Estimates, from a fitted model

# ML-estimated band gap [eV]; ML-estimated energy of formation [eV atom⁻¹]; ML-estimated maximum zone-centre phonon frequency [cm⁻¹]
CaNiO2 is 2.7, -2.24, 566
BaV2O4 is 0.8, -2.80, 695
NaNb0.95V0.05Cu2S4 is 2.3, -0.87, 451
MgIn2Se2.74Te1.26 is 1.9, -0.79, 286
BaMgSeO is 3.6, -2.45, 544
Na0.38Li0.62AsSe2 is 1.5, -0.62, 320
SrFeSF is 1.7, -2.33, 381
P0.97As0.03 is 0.49, -0.02, 503
TlSbO2 is 2.3, -1.19, 573
Rb2P2PdSe6 is 1.7, -0.67, 479
Sr2Ni0.85Zn0.15TeO6 is 3.9, -2.27, 760
SrBrI is 5.5, -2.24, 148
K3DyF6 (P21/c) is 9.5, -3.58, 457
Sm1.281Eu0.549Ta15O32 is 0.38, -2.97, 813
YbV2AlO8 is 3.3, -3.00, 992
Ga2.72Al0.12Te0.24O3.76 is 3.6, -2.20, 807